ML-r²SCAN+rVV10 shifted to the HSE06 gap gives K6ICl5 (C2/m) a direct absorption coefficient at 589 nm of 0.0 per μm.